Properties predicted by machine learning for materials that may not exist.

When the (0001) face of YBr3 (yttrium(III) bromide) (space group R-3, no. 148) (from the bulk band edges) is calculated with ML-r²SCAN+rVV10, the electron affinity is 3.4 eV.
We ran ML-HSE06 hybrid DFT on KLi3Se2O6(001) surface (space group P2_1/c, no. 14) (from the bulk band edges) and found that its electron affinity is 0.5 eV.
We ran ML-HSE06 hybrid DFT on the (100) surface of Be2Si2As3P (space group C2) (from the bulk band edges) and found that its electron affinity is 4.2 eV.
When the (101) surface of Ca3Ga2Sn3O12 (space group I-42d) (from the bulk band edges) is calculated with ML-r2SCAN meta-GGA, the electron affinity is 3.3 eV.
When Ba4PdO6(01-12) surface (space group R-3c, no. 167) (from the bulk band edges) is calculated with ML-HSE06 hybrid DFT, the electron affinity is 0.4 eV.
We ran ML-HSE06 hybrid DFT on Pr3NO3(100) surface (space group Pnma, no. 62) (from the bulk band edges) (remark: 4f levels left out) and found that its electron affinity is 1.6 eV.
We ran ML-HSE06 hybrid DFT on the (101) surface of Mg2Zn2TeSe3 (space group C2) (from the bulk band edges) and found that its electron affinity is 3.5 eV.
We ran ML-r²SCAN+U on SrMoOF4(010) surface (space group Pbcm, no. 57) (from the bulk band edges) and found that its electron affinity is 4.0 eV.
When Ba8CuBi5(100) surface (space group I-4, no. 82) (from the bulk band edges) is calculated with ML-r²SCAN+rVV10, the electron affinity is 2.4 eV.
When the (11-1) surface of CsGaCr2O8 (space group C2/m) (from the bulk band edges) is calculated with ML-HSE06 hybrid DFT, the electron affinity is 5.0 eV.
When IrGeSe(001) surface (space group P2_1/c, no. 14) (from the bulk band edges) is calculated with ML-HSE06 hybrid DFT, the electron affinity is 4.1 eV.
When Y2SiTe4(01-18) surface (space group R-3m, no. 166) (from the bulk band edges) is calculated with ML-r2SCAN meta-GGA, the electron affinity is 3.9 eV.
We ran ML-HSE06 hybrid DFT on Sr5As2OS(101) surface (space group P4/mmm, no. 123) (from the bulk band edges) and found that its electron affinity is 0.8 eV.
When Ag3Sb2AlO6(103) surface (space group I-4, no. 82) (from the bulk band edges) is calculated with ML-HSE06 hybrid DFT, the electron affinity is 3.8 eV.
We ran ML-r2SCAN meta-GGA on the (111) surface of Ba(AlH4)2 (space group Fddd) (from the bulk band edges) and found that its electron affinity is 2.3 eV.
We ran ML-r2SCAN meta-GGA on the (001) surface of CaHfS3 (space group Pc) (from the bulk band edges) and found that its electron affinity is 4.2 eV.
We ran ML-HSE06 hybrid DFT on Ra2CaIn6O12(10-14) surface (space group R-3c, no. 167) (from the bulk band edges) and found that its electron affinity is 2.9 eV.
When Mg2SnGeSe4(101) surface (space group I-42d, no. 122) (from the bulk band edges) is calculated with ML-r2SCAN meta-GGA, the electron affinity is 3.7 eV.
When the (001) face of BaTi2O5 (barium dititanate) (space group C2, no. 5) (from the bulk band edges) is calculated with ML-r2SCAN meta-GGA, the electron affinity is 1.8 eV.
We ran ML-HSE06 hybrid DFT on Pr2OS2(001) surface (space group P2_1/c, no. 14) (from the bulk band edges) (remark: 4f levels left out) and found that its electron affinity is 3.0 eV.
We ran ML-HSE06 hybrid DFT on Ba2SnSbAs(100) surface (space group P2_1/m, no. 11) (from the bulk band edges) and found that its electron affinity is 2.9 eV.
When C8H2Ag5N5O9(22-1) surface (space group P-1, no. 2) (from the bulk band edges) is calculated with ML-HSE06 hybrid DFT, the electron affinity is 3.7 eV.
When the (001) face of AlOF (aluminium oxyfluoride) (space group P2_1/c, no. 14) (from the bulk band edges) is calculated with ML-HSE06 hybrid DFT, the electron affinity is 3.3 eV.
We ran ML-HSE06 hybrid DFT on Mg2Ni3O8(110) surface (space group C2/m, no. 12) (from the bulk band edges) and found that its electron affinity is 5.6 eV.
When double perovskite Sr2MgUO6(001) surface (from the bulk band edges) is calculated with ML-HSE06 hybrid DFT, the electron affinity is 1.4 eV.
When ScPS(-221) surface (space group P1, no. 1) (from the bulk band edges) is calculated with ML-r2SCAN meta-GGA, the electron affinity is 4.5 eV.
We ran ML-HSE06 hybrid DFT on the (0001) surface of Cd3SrTa2O9 (space group P-3m1) (from the bulk band edges) and found that its electron affinity is 1.9 eV.
We ran ML-HSE06 hybrid DFT on MgSnSbAs(010) surface (space group Cc, no. 9) (from the bulk band edges) and found that its electron affinity is 4.1 eV.
When MgTeF6(01-12) surface (space group R-3, no. 148) (from the bulk band edges) is calculated with ML-r²SCAN+U, the electron affinity is 3.1 eV.
We ran ML-HSE06 hybrid DFT on K3BiSe3(210) surface (space group P2_13, no. 198) (from the bulk band edges) and found that its electron affinity is 2.0 eV.
When RbCrP2O7(11-1) surface (space group P2/c, no. 13) (from the bulk band edges) is calculated with ML-r²SCAN+U, the electron affinity is 3.5 eV.
We ran ML-HSE06 hybrid DFT on MnNb(SeO4)3(11-20) surface (space group R3c, no. 161) (from the bulk band edges) and found that its electron affinity is 6.8 eV.